Properties predicted by machine learning for materials that may not exist (not first-principles results)

We ran ML-DFT-r2SCAN on ZrSi4Rh5 (#83) and found that its shear modulus is 86 GPa.

When Cu2TiZrO6 (#225) is calculated with ML-DFT-r2SCAN, the estimated band gap E_g is 0.47 eV.

We ran ML-DFT-r2SCAN on the (100) surface of Mg(ClO3)2 (Pa-3) (from the bulk band edges) and found that its ionisation energy is 8.73 eV.

We ran ML-r²SCAN with HSE06 band edges on Nb3Ga on InAlP2(110) (remark: this method failed a lab check) and found that its barrier height Φ_Bn is 0.93 eV.